# Neural-network predictions (not calculations)

We ran ML-r²SCAN on the (101) surface of Y2Ti2O5Se2 in I4/mmm (from the bulk band edges) and found that its IP is 5.0 eV.
When amorphous Ga14As16Te70 is calculated with ML-r2SCAN+D3 (remark: a learned potential made the glass), the energy of formation (E_form) is 0.0 eV/atom.
We ran ML-r²SCAN on SrTiRe2Ge3Sb2O21 in P-6c2 and found that its modulus of rigidity (G) is 46 GPa.
When Ag3As2S7 in Pnma is calculated with ML-r²SCAN, the enthalpy of formation is -0.1 eV/atom.